Properties predicted by machine learning for known or invented materials.

Compound, Symmetry, System, Theory, Remark, Result
LaAl5, Cmcm, -, ML-r2SCAN meta-GGA, -, phonon-limited resistivity at 300 K 28 μΩ cm
Ca4TiSn3O12, "P-1, No. 2", "neutral vacancy on the Ca sublattice, Ca-rich", ML-r2SCAN meta-GGA, -, formation energy 10.0 eV
amorphous Si91B9 oxynitride with 41% N, -, -, ML-r2SCAN with HSE06's shift, a learned potential made the glass; this method failed a lab check, predicted Tauc gap 5.2 eV
Sc5Zn2In2GaN6, P4mm, (100) surface, ML-r2SCAN meta-GGA, -, surface energy 1.0 J/m²
TiSCl, "Pmmn, No. 59", (011) surface, ML-r2SCAN meta-GGA, -, surface energy 0.2 J/m²
"amorphous As-Ge-Al (20 at.% Ge and 12 at.% Al, balance As)", -, -, an ML model of a learned potential, -, density 4.5 g/cm³
MgAu2HfO4, P2/c, Cl on O's site, "an ML model of the study of a defect (r2SCAN, against HSE06's band edges)", further charges may be stable, "defect's formation energy in mid-gap, under the growth that favours it 3.1 eV"
RuAl(110)/Nb2O5(100) interface, -, -, ML-r2SCAN+rVV10 with HSE06 band edges, -, electron barrier 0.6 eV